{"compound": "BiSc–amorphous SiO2 interface", "method": "ML-DFT (r2SCAN)", "remark": "a learned potential made the glass; this method failed a lab check", "effective work function [eV]": 3.56}
{"compound": "Ti3Mo–amorphous ZrO2 interface, with 2 O/nm² at the interface", "method": "ML-DFT (r2SCAN)", "remark": "a learned potential made the glass; this method failed a lab check", "effective work function [eV]": 3.69}
{"compound": "Hf3Zn–amorphous HfSiO4 interface, with 7 O/nm² at the interface", "method": "ML-DFT (r2SCAN)", "remark": "a learned potential made the glass; this method failed a lab check", "effective work function [eV]": 3.89}
{"compound": "crystalline Ta3Nb–amorphous HfO2 interface", "method": "ML-DFT (r2SCAN)", "remark": "a learned potential made the glass; this method failed a lab check", "effective work function [eV]": 3.76}
{"compound": "crystalline Hf3YC4–amorphous Al2O3 interface", "method": "ML-DFT (r2SCAN)", "remark": "a learned potential made the glass; this method failed a lab check", "effective work function [eV]": 3.65}
{"compound": "crystalline Mo3VN4–amorphous HfO2 interface", "method": "ML-DFT (r2SCAN)", "remark": "a learned potential made the glass; this method failed a lab check", "effective work function [eV]": 4.00}
{"compound": "Lu3Ba–amorphous HfO2 interface", "method": "ML-DFT (r2SCAN)", "remark": "a learned potential made the glass; this method failed a lab check", "effective work function [eV]": 3.23}
{"compound": "LaSi–amorphous Al2O3 interface", "method": "ML-DFT (r2SCAN)", "remark": "a learned potential made the glass; this method failed a lab check", "effective work function [eV]": 3.37}
{"compound": "crystalline NbPtC2–amorphous ZrO2 interface", "method": "ML-DFT (r2SCAN)", "remark": "a learned potential made the glass; this method failed a lab check", "effective work function [eV]": 4.38}
{"compound": "Zr3Hf–amorphous ZrO2 interface, with 7 O/nm² at the interface", "method": "ML-DFT (r2SCAN)", "remark": "a learned potential made the glass; this method failed a lab check", "effective work function [eV]": 3.56}
{"compound": "crystalline AgW–amorphous HfSiO4 interface", "method": "ML-DFT (r2SCAN)", "remark": "a learned potential made the glass; this method failed a lab check", "effective work function [eV]": 4.17}
{"compound": "crystalline Pd3Os–amorphous HfO2 interface, with 4.5 O/nm² at the interface", "method": "ML-DFT (r2SCAN)", "remark": "a learned potential made the glass; this method failed a lab check", "effective work function [eV]": 5.61}
{"compound": "Pt3Ga on amorphous Al2O3 with 2 O/nm² between them", "method": "ML-DFT (r2SCAN)", "remark": "a learned potential made the glass; this method failed a lab check", "effective work function [eV]": 5.51}
{"compound": "TcRh–amorphous Al2O3 interface", "method": "ML-DFT (r2SCAN)", "remark": "a learned potential made the glass; this method failed a lab check", "effective work function [eV]": 4.60}
{"compound": "LaMo–amorphous Al2O3 interface", "method": "ML-DFT (r2SCAN)", "remark": "a learned potential made the glass; this method failed a lab check", "effective work function [eV]": 3.36}
{"compound": "crystalline Nb3HfC4 on amorphous ZrO2 with 2 O/nm² between them", "method": "ML-DFT (r2SCAN)", "remark": "a learned potential made the glass; this method failed a lab check", "effective work function [eV]": 3.77}
{"compound": "MgW–amorphous ZrO2 interface", "method": "ML-DFT (r2SCAN)", "remark": "a learned potential made the glass; this method failed a lab check", "effective work function [eV]": 3.54}
{"compound": "Os3Lu on amorphous ZrO2", "method": "ML-DFT (r2SCAN)", "remark": "a learned potential made the glass; this method failed a lab check", "effective work function [eV]": 3.85}
{"compound": "crystalline NbAlC2 on amorphous SiO2", "method": "ML-DFT (r2SCAN)", "remark": "a learned potential made the glass; this method failed a lab check", "effective work function [eV]": 3.76}
{"compound": "crystalline PtTa–amorphous HfO2 interface, with 4.5 O/nm² at the interface", "method": "ML-DFT (r2SCAN)", "remark": "a learned potential made the glass; this method failed a lab check", "effective work function [eV]": 4.57}
{"compound": "Nb3Pt–amorphous HfSiO4 interface", "method": "ML-DFT (r2SCAN)", "remark": "a learned potential made the glass; this method failed a lab check", "effective work function [eV]": 4.15}
{"compound": "Sn3Bi on amorphous ZrO2", "method": "ML-DFT (r2SCAN)", "remark": "a learned potential made the glass; this method failed a lab check", "effective work function [eV]": 4.29}
{"compound": "largely disordered Sc3Ni–amorphous ZrO2 interface", "method": "ML-DFT (r2SCAN)", "remark": "a learned potential made the glass; this method failed a lab check", "effective work function [eV]": 3.53}
{"compound": "Zr3Ag–amorphous Al2O3 interface", "method": "ML-DFT (r2SCAN)", "remark": "a learned potential made the glass; this method failed a lab check", "effective work function [eV]": 3.72}
{"compound": "PdAg–amorphous ZrO2 interface", "method": "ML-DFT (r2SCAN)", "remark": "a learned potential made the glass; this method failed a lab check", "effective work function [eV]": 4.47}
{"compound": "GaRu–amorphous HfO2 interface", "method": "ML-DFT (r2SCAN)", "remark": "a learned potential made the glass; this method failed a lab check", "effective work function [eV]": 3.96}
{"compound": "largely disordered AlSi–amorphous SiO2 interface", "method": "ML-DFT (r2SCAN)", "remark": "a learned potential made the glass; this method failed a lab check", "effective work function [eV]": 3.84}
{"compound": "Au3Tc–amorphous HfO2 interface", "method": "ML-DFT (r2SCAN)", "remark": "a learned potential made the glass; this method failed a lab check", "effective work function [eV]": 4.68}
{"compound": "Pd3Tc–amorphous HfSiO4 interface", "method": "ML-DFT (r2SCAN)", "remark": "a learned potential made the glass; this method failed a lab check", "effective work function [eV]": 4.84}
{"compound": "Ni3Ag–amorphous ZrO2 interface, with 4.5 O/nm² at the interface", "method": "ML-DFT (r2SCAN)", "remark": "a learned potential made the glass; this method failed a lab check", "effective work function [eV]": 4.97}
{"compound": "crystalline Zr3Nb on amorphous Al2O3", "method": "ML-DFT (r2SCAN)", "remark": "a learned potential made the glass; this method failed a lab check", "effective work function [eV]": 3.67}
{"compound": "crystalline Hf3TaN4–amorphous ZrO2 interface", "method": "ML-DFT (r2SCAN)", "remark": "a learned potential made the glass; this method failed a lab check", "effective work function [eV]": 4.08}